Approximate values from a learned model for real and hypothetical materials.

[ML-r2SCAN with hybrid band edges] amorphous Al0.5Si0.5Te0.7N0.7 on 4H-SiC (remark: a learned potential made the glass; this method failed a lab check): conduction band offset (insulator minus the semiconductor) = 0.82 eV